Machine-learning estimates, not calculations

Task: estimate the ML-estimated r2SCAN+rVV10 result for tetragonal NdOBr(001) covered by cubic Rb2O(111).
Answer: separation work 0.25 J/m^2